Neural-network predictions:

At the ML-r2SCAN+rVV10 level, CsLiCeSe3 (P21/m) shows a hole mass of 3.5 m_e.